ML-HSE06 hybrid DFT gives Y2Li2GeSi (P-6m2) a predicted electronic band gap of 0.0 eV.
ML-HSE06 hybrid DFT gives CsK2CdBr5 (I4/mcm) a predicted electronic band gap of 4.1 eV.
ML-HSE06 hybrid DFT predicts that C6H14F4PbK2O2 (C2/c) has a predicted electronic band gap of 6.0 eV.
ML-HSE06 hybrid DFT gives Sr3Be2O5 (P21/c) a predicted electronic band gap of 5.4 eV.